Estimated by a model fitted to DFT

4H-SiC, nearest-neighbor pair of an I_C substitution and As in place of one C atom | estimated HSE06 | binding energy (positive if they attract) (between neutral defects): 0.45 eV
m-ZrO2, Cu_Zr-N_O pair | surrogate HSE06 (remark: shallow levels aren't counted) | transition level above valence band (+3/+2): 1.17 eV
HfZrO4 (Pc), Ba_Zr substitutional defect in the first coordination shell of a single Ti atom replacing Hf, an ordered alloy | ML-HSE06 (remark: shallow levels aren't counted) | CBM-referenced depth of ε(0/-2): 3.9 eV
baddeleyite-type HfO2, W substituting for Hf adjacent to substitutional Nb on the Hf site | ML-predicted HSE06 | binding energy associated with Nb_Hf(+1) + W_Hf(+1) → Nb_Hf–W_Hf(+2): -0.11 eV
GaP (F-43m), Be migration by the interstitial mechanism, zinc-blende, charge 0 | estimated r2SCAN | rate-limiting migration barrier: 0.86 eV
orthorhombic Si2N2O, complex of W substituting for Si and a missing Si atom | estimated HSE06 (remark: shallow levels aren't counted) | +2/+1 ionization level above the VBM: 1.02 eV
wurtzite AlN, In_Al-Li_Al pair | estimated HSE06 (remark: shallow levels aren't counted) | energy of the -1/-2 transition above the valence band top: 1.84 eV
tetragonal SrTiO3, nearest-neighbour pair of a single Mn interstitial and Sn occupying one Ti site | surrogate HSE06 (remark: shallow levels aren't counted) | energy of the +4/+3 transition above the valence band top: 1.1 eV
zinc-blende CdTe, first-neighbour pair formed by Ag at a site normally held by Cd and one Be atom in place of a host Cd atom | estimated HSE06 | fixed-charge binding energy for Ag_Cd(-1) + Be_Cd(0) → Ag_Cd–Be_Cd(-1): 0.05 eV
zinc-blende ZnS, Fe on Zn's site next to interstitial Zn | ML-HSE06 (remark: shallow levels aren't counted) | position of the +1/0 level above the VBM: 2.47 eV
cubic Y2O3 (Ia-3), Ta-on-Y substitution and the La_Y substitutional defect side by side | ML-predicted HSE06 | binding energy (attraction positive) for La_Y(0) + Ta_Y(-2) → La_Y–Ta_Y(-2): 0.26 eV
silicon, Ge_Si substitutional defect with Pt at a site normally held by Si as its nearest neighbour | surrogate HSE06 | Fermi-level-dependent binding energy at mid-gap: 0.1 eV